Surrogate-model predictions for materials that may not exist (not calculations)

crystal; theory; remark; interface separation energy [J m⁻²]
KTaO3(110)/Cu(001) interface; ML-r2SCAN+rVV10; this method failed a lab check; 0.9
TiB(210)/W(110) interface; ML-r2SCAN+rVV10; this method failed a lab check; 5.1
B-terminated ZrB2(0001)/Y(0001) interface; ML-r2SCAN+rVV10; this method failed a lab check; 5.5
MgWO4(−111)/CuZn(110) interface; ML-r2SCAN+rVV10; this method failed a lab check; 0.6
LaScO3(001)/RuAl(110) interface; ML-r2SCAN+rVV10; this method failed a lab check; 1.7
CaF2(110)/Sc(0001) interface; ML-r2SCAN+rVV10; this method failed a lab check; 0.9
Na2O(111)/Re(0001) interface; ML-r2SCAN+rVV10; this method failed a lab check; 0.6
Ni2B(101)/Co(0001) interface; ML-r2SCAN+rVV10; this method failed a lab check; 4.4